None of the values below was calculated or measured; each is a machine-learned estimate of what the named method would yield. Some random noise has been added.

The table lists the ML-estimated DFT-r2SCAN interface segregation energy (lowest-energy interface site minus semiconductor bulk site) for one W atom in an interstitial position at the plane of contact between Ga (α-gallium) and Si(111) (remark: an idealized interface) as about -2.5 eV.
The value we adopt for the ML-estimated DFT-r2SCAN interfacial segregation energy of the Cl_i defect at the interface between NiSi and Ge(111) (remark: an idealized interface) is -3.06 eV.
The short answer is that the ML-estimated DFT-r2SCAN interface segregation energy for a single Ti interstitial at the interface of Si(110) with an overlayer of ZrB12 (remark: an idealized interface) is -2.2 eV.
When the Pt_i defect at the boundary between Si(111) and a film of WP2 (relaxed from COD 1537273) (remark: an idealized interface) is treated with ML-estimated DFT-r2SCAN, the interfacial dopant segregation energy is -1.62 eV.
For Te substituting for Si at an interface site in the Sr5Ge3/Si(110) stack (remark: an idealized interface), we find the ML-estimated DFT-r2SCAN segregation energy per dopant atom to be -2.68 eV.
The segregation energy (best interface site versus semiconductor bulk, negative values favour pile-up) for the Zr interstitial at the boundary between SiGe(001) and a film of CoSi (remark: an idealized interface), according to ML-estimated DFT-r2SCAN, is about -3.08 eV.
The table lists the ML-estimated DFT-r2SCAN interface segregation energy for an interstitial Li atom at the interface of Pt on SiGe(110) (remark: an idealized interface) as -1.1 eV.
In ML-estimated DFT-r2SCAN, the segregation energy (negative when the best interface site is more stable than a site inside the semiconductor) associated with substitutional Ge on the Si site at an interface site in the a-TaYO4/Si(001) stack (remark: an idealized interface; a learned potential made the glass) is 0.0 eV.
With ML-estimated DFT-r2SCAN, the segregation energy for an interface between a-Al2Hf2O7 and Si(001) containing the Hf_i defect (remark: an idealized interface; a learned potential made the glass) is about -1.6 eV.
At the ML-estimated DFT-r2SCAN level, the segregation energy (best interface site versus semiconductor bulk, negative values favour pile-up) for substitutional Si on the Ge site at the interface that Ge(001) forms with La5Si3 (remark: an idealized interface) is 0.34 eV.
If ML-estimated DFT-r2SCAN is used for an extra Co atom between lattice sites at the boundary between Si(111) and a film of MoNi4 (remark: an idealized interface), the resulting segregation energy is about -1.83 eV.
Applied to an extra C atom between lattice sites at the interface that Ge(001) forms with YSb (remark: an idealized interface), ML-estimated DFT-r2SCAN gives the bulk-to-interface segregation energy as about -2.30 eV.
For an extra Nb atom between lattice sites placed at the Cr-on-SiGe(110) interface (remark: an idealized interface), the dopant segregation energy (positive if the dopant prefers the semiconductor interior to every interface site) at the ML-estimated DFT-r2SCAN level of theory is -2.66 eV.
When the CuS2/Si(110) interface with a single Mn interstitial (remark: an idealized interface) is treated with ML-estimated DFT-r2SCAN, the segregation energy is -2.01 eV.
Going by ML-estimated DFT-r2SCAN, the segregation energy (minimum dopant energy over interface sites minus its energy within the semiconductor) for interstitial Pd in the interfacial region of Ni2Ga3 (relaxed from COD 7221118)/Si(001) (remark: an idealized interface) should be -2.3 eV.
For an extra Cr atom between lattice sites at the interface between Mg and SiGe(110) (remark: an idealized interface), we find the ML-estimated DFT-r2SCAN interfacial dopant segregation energy to be about -1.2 eV.
In the ML-estimated DFT-r2SCAN description of Mg occupying one Si site located at the Si(110)/Os boundary (remark: an idealized interface), the segregation energy (best interface site versus semiconductor bulk, negative values favour pile-up) is -3.67 eV.
For the energy of segregation (dopant at the optimal interface site minus dopant in the semiconductor) of substitutional Sn on the Si site at the plane of contact between Ni2In3 (relaxed from COD 1538148) and Si(001) (remark: an idealized interface), ML-estimated DFT-r2SCAN yields about -0.9 eV.
